A (11-20)-oriented surface of HgIn2S4 (mercury indium sulfide) (R3m) was studied in ML-r2SCAN+rVV10, where its valence band maximum below the vacuum level equals 6.04 eV.
Within ML-r2SCAN meta-GGA, GaBeBSe4 (I-4) is found to have an ion-clamped dielectric constant (r²SCAN) of 6.73.
Sc3RuPt2 (P4/mmm) was studied in ML-r2SCAN meta-GGA, where its Drude plasma energy ħΩ_p equals 5.28 eV.
Within ML-r2SCAN+rVV10, Pm-3m ScAl3(110) on C2/m Nb2Se(100) (remark: this method failed a lab check) is found to have a work of separation per unit area of 1.90 J m⁻².